Estimates, from a fitted model

# ML-estimated static dielectric constant; ML-estimated average volume per atom [Å³]; ML-estimated energy gap [eV]; ML-estimated melting temperature T_m [kelvins]
ZnGeO3 (zinc metagermanate): 13, 10.09, 4.75, 1595
La2Hf2O5N0.03S1.97: 22, 17.05, 3.24, 2318
Sr5Re3NO18: 12, 14.05, 2.89, 1346
Cs3La3Nb7Bi3O28: 80, 14.89, 3.34, 1552
PrYZn3As3P: 24, 21.3, 0.47, 1588
Y0.19VBi0.81O4: 33, 13.72, 2.66, 1273
EuY2NbVO9: 22, 12.35, 2.84, 2076
Ge0.0393Sn0.9431Te: 170, 31.5, 0.23, 998
CuCS3: 6.6, 19.27, 2.61, 684
Sr2NbNdO6: 31, 14.60, 3.88, 2518
orthorhombic Y0.69Ba0.31CoO3 [Pnma]: 17, 11.25, 1.01, 1807
ZrZnN2: 35, 12.35, 2.52, 1996
Nd6S4N3Cl: 18, 21.9, 2.07, 1833
Sr3Ga2Ge3O12: 10, 12.76, 4.69, 1804
YHoO3: 17, 14.26, 5.82, 2531
Mg3Ta2ZnO9: 15, 10.82, 4.84, 1910
InFeHg3F12: 10, 13.94, 3.68, 802
Na2La2Al2O7: 17, 13.02, 5.30, 1685
YGa3(RhO3)4: 14, 10.34, 2.02, 1717
BaOs2Ti2O9: 39, 12.32, 0.80, 1614
KHo3Nb2Se2O14: 15, 14.46, 3.78, 1542
Al2ReO5: 12, 9.62, 1.81, 1948
Eu0.77Ca0.23O: 24, 16.39, 1.25, 2281
Ag2TeNb2O9: 25, 12.88, 2.85, 1266